Surrogate-model predictions

NiSb(10-10) [P6₃/mmc]/ZrW₂(110) [Fd-3m] / ML-r2SCAN+rVV10 / interface separation energy: 3.13 J/m²
NiSi(111) [Pnma]/RbHoSe₂(10-14) [R-3m] / ML-r2SCAN+rVV10 (remark: this method failed a lab check: work of separation) / interface separation energy: 1.07 J/m²
TaAs(001) [I4₁md]/PtGe(001) [Pnma] / ML-r2SCAN+rVV10 / interface separation energy: 3.55 J/m²
Cu(100) [Fm-3m]/SrTl(100) [Pm-3m] / ML-r2SCAN+rVV10 / interface separation energy: 2.03 J/m²
Pm-3m SrTiO3(110) on C2 BaTi2O5(10-1) / ML-r2SCAN+rVV10 / interface separation energy: 1.63 J/m²
Pa(110) [I4/mmm]/TaSi₂(0001) [P6₄22] / ML-r2SCAN+rVV10 / interface separation energy: 3.86 J/m²
MoSi₂(110) [I4/mmm]/GaAs(110) [F-43m] / ML-r2SCAN+rVV10 (remark: this method failed a lab check: work of separation) / interface separation energy: 1.44 J/m²
Im-3m V(110) on F-43m LiAlSi(110) / ML-r2SCAN+rVV10 (remark: this method failed a lab check: work of separation) / interface separation energy: 3.38 J/m²
OsO₂(101)/Bi(0001) interface / ML-r2SCAN+rVV10 (remark: this method has passed no lab check, and failed one on pairs that react) / work of interfacial separation per unit area: 0.92 J/m²
P-3m1 Sc2C(0001) on P63/mcm Hf5Si3(0001) / ML-r2SCAN+rVV10 / interface separation energy: 2.76 J/m²
Pnnm PtGe2(101) on Fm-3m NbN(100) / ML-r2SCAN+rVV10 / interface separation energy: 1.93 J/m²
Fm-3m NiSi2(111) on Fd-3m CoAl2O4(110) / ML-r2SCAN+rVV10 (remark: this method failed a lab check: work of separation) / interface separation energy: 1.46 J/m²